| Crystal | Functional | Remark | Estimated band gap including tail states [eV] |
|---|---|---|---|
| glassy Si0.63Ta0.31Al0.06O2.12 | ML-HSE | a learned potential made the glass | 5.09 |